Learned estimates of DFT results (not simulated directly):

| Formula | Space group | System | Theory | Remark | Result |
|---|---|---|---|---|---|
| HfMgHgSe₂S₂ | Cm | - | ML-r2SCAN meta-GGA | without LO-TO splitting | ω_max(Γ) 339 1/cm |
| Au alloyed with B (T = 600 K) | - | - | ML-r2SCAN meta-GGA | - | ΔG_seg at grain boundaries -0.2 eV |
| YPd4As2 | P42/mnm | (221) surface | ML-r2SCAN meta-GGA | - | surface formation energy 1.2 J/m2 |
| spinel ZnCr₂O₄(100) on tetragonal Ba₃SiO₅(112) | - | - | ML-r²SCAN+rVV10 with HSE06 band edges | - | VBM of the film relative to the substrate -1.3 eV |
| Ca₄CeO₆ | R-3c | - | ML-r2SCAN meta-GGA | - | shear modulus G 43 GPa |
| BaYPd₂P₂ | P-3m1 | (10-11) surface plane | ML-r2SCAN meta-GGA | - | WF 3.2 eV |
| amorphous HfSiO₄ covered by AgIr, with 2 interfacial O atoms per nm² | - | - | ML-r2SCAN meta-GGA | a learned potential made the glass; this method failed a lab check | EWF 5.0 eV |
| tetragonal LaOBr(001)/β-BaCu₄S₃(011) interface | - | - | ML-r²SCAN+rVV10 | this method failed a lab check | work per unit area to separate the interface into two free surfaces 0.3 J/m2 |
| cubic Mg₂Ge(110) on wurtz-stannite AgCd₂GaS₄(100) | - | - | ML-r²SCAN+rVV10 with HSE06 band edges | - | VBM of the film relative to the substrate 1.9 eV |
| amorphous SiO₂–HfO₂ dielectric stack incorporating a layer of Dy–Yb–O with cation fractions of 50% Dy and 50% Yb | - | - | ML-r2SCAN meta-GGA | a learned potential made the glass; this method failed a lab check; the HfO2 is largely crystalline | threshold voltage shift -0.34 V |
| CoAl(110) on GaPO4(01−12) (berlinite structure) | - | - | ML-r²SCAN+rVV10 with HSE06 band edges | - | barrier height ΦBn 2.4 eV |
| Co3ZnGa3 | Pmc21 | Zn and Co on each other's sites, charge: 0 | ML-r2SCAN meta-GGA | - | defect formation energy E_form of a closely spaced antisite pair 0.3 eV |
| RhTe₂/ML ZrS₃ contact | - | - | ML-r²SCAN+rVV10 | - | unrelaxed W_sep 0.3 J/m2 |
| Ti₄PdMg | Cmmm | (100) surface plane | ML-r2SCAN meta-GGA | - | WF 3.8 eV |
| YMg₅Hg₂Pt₄ | P4/mmm | - | ML-r2SCAN meta-GGA | - | Drude plasma frequency 5.6 eV |
| ordered Mg₀.₇₅Zn₀.₂₅S | P-43m | (210) surface plane, from the bulk band edges | ML-r²SCAN+rVV10 | - | ionisation energy 6.5 eV |
| TiPt₃ | Pm-3m | Pt_Ti + Ti_Pt antisite pair, charge: 0 | ML-r2SCAN meta-GGA | - | defect formation energy E_form of a closely spaced antisite pair 2.0 eV |
| film of Ni(111) on Mo₂N(101) (anti-anatase type) | - | - | ML-r²SCAN+rVV10 | this method failed a lab check | reversible work per unit area to separate the interface into two free surfaces 3.7 J/m2 |
| Ag(100)/ML GaSe contact | - | - | ML-r²SCAN+rVV10 | - | unrelaxed W_sep 0.5 J/m2 |
| In₃ScO₆ | P-1 | (113) surface plane | ML-r2SCAN meta-GGA | - | surface formation energy 1.1 J/m2 |
| amorphous Sn₀.₄₆Al₀.₃₁Ti₀.₁₅In₀.₀₈Ox | - | - | ML-r²SCAN+rVV10 | a learned potential made the glass | density 5.4 g/cc |
| HfRu on top of SiGe(001) | - | - | ML-r²SCAN with HSE06 band edges | this method failed a lab check | barrier height ΦBn 0.6 eV |
| amorphous Ga–Te (21 at.% Ga and 79 at.% Te) | - | - | ML-r²SCAN+D3 | a learned potential made the glass | formation energy -0.1 eV atom⁻¹ |
| Nb₄Si₃ | P321 | (11-21) surface plane | ML-r2SCAN meta-GGA | - | energy of adsorption of OH (r²SCAN meta-GGA) -1.9 eV |
| Na₂CrTi₂S₆ | C2/m | (001) surface plane | ML-r2SCAN meta-GGA | - | ionisation energy 2.1 eV |
| β-silicon triboride | - | Si-site As (As_Si) | ML-DD-RSH-CAM | further charges may be stable | (0/−) charge transition level above the VBM 2.0 eV |
| MgThGe₃O₉ | R-3 | (10-11) surface plane, from the bulk band edges | ML-r2SCAN meta-GGA | - | ionisation energy 8.1 eV |
| hexagonal In₂Se₃(10-10)/cubic CdS(110) interface | - | - | ML-r²SCAN+rVV10 | this method failed a lab check | work per unit area to separate the interface into two free surfaces 0.6 J/m2 |
| Sr₃MgPdO₆ | R-3c | (11-26) surface plane, from the bulk band edges | ML-r2SCAN meta-GGA | - | ionisation energy 4.8 eV |
| amorphous In53Pb40Ni7 oxide | - | - | ML-r²SCAN+rVV10 | a learned potential made the glass | density 7.5 g/cc |
| CaAuF₆ | P-1 | - | ML-r²SCAN+rVV10 | - | conduction-band effective mass 12 mₑ |
| NaCu2AsSe4 | I-42m | - | ML-r²SCAN, averaged at 300 K, over all directions | - | average effective mass of holes 0.8 mₑ |